Values estimated by a neural network:

an ML model of a learned potential predicts that a-Ge₀.₄₃Ga₀.₂₈Se₀.₁₉Te₀.₁ has a dens. of 4.87 g/cm3.

an ML model of a learned potential gives amorphous scandium lithium oxynitride (Sc₀.₈₄Li₀.₁₆O₁.₁₈₅N₀.₁₀₃) a dens. of 3.75 g/cm3.

an ML model of a learned potential gives amorphous Se77Al23 oxide a dens. of 3.45 g/cm3.

an ML model of a learned potential predicts that a-Te-Ge (25 at.% Ge, balance Te) has a dens. of 5.33 g/cm3.

an ML model of a learned potential predicts that a-Y₀.₄₆Si₀.₄₃Al₀.₁₁O₁.₇₂ has a dens. of 3.80 g/cm3.

an ML model of a learned potential gives amorphous Si78Y22 oxynitride with 12% N a dens. of 2.98 g/cm3.

an ML model of a learned potential gives amorphous Si38S62 a dens. of 1.79 g/cm3.

an ML model of a learned potential gives a-As₀.₈₄Bi₀.₁₆ a dens. of 5.08 g/cm3.

an ML model of a learned potential predicts that a-Te₀.₇₂As₀.₂₂Ga₀.₀₆ has a dens. of 5.52 g/cm3.

an ML model of a learned potential predicts that a-S-Ge (25 at.% Ge, balance S) has a dens. of 2.27 g/cm3.

an ML model of a learned potential gives a-Se₀.₄₁Ge₀.₂₇S₀.₂₄Sb₀.₀₈ a dens. of 3.76 g/cm3.

an ML model of a learned potential predicts that a-Se₀.₄₉S₀.₃₃As₀.₁Sb₀.₀₈ has a dens. of 3.71 g/cm3.